A fitted model's guesses (not first-principles results)

We ran ML-r2SCAN+rVV10 on the CuAu(101)/Al-terminated 211 MAX-structured Ta2AlC(0001) interface (remark: this method failed a lab check) and found that its work of separation is 3.3 J m-2.
We ran ML-r2SCAN+rVV10 on the V(110)/B-type pentoxide-structured Ta2O5(100) interface (remark: this method failed a lab check) and found that its work of separation is 2.9 J m-2.
When the Cu(001)/rutile-structured MgF2(101) interface is calculated with ML-r2SCAN+rVV10 (remark: this method failed a lab check), the work of separation is 0.5 J m-2.
We ran ML-r2SCAN+rVV10 on the Tl(0001)/rock salt-structured VN(001) interface (remark: this method failed a lab check) and found that its work of separation is 0.9 J m-2.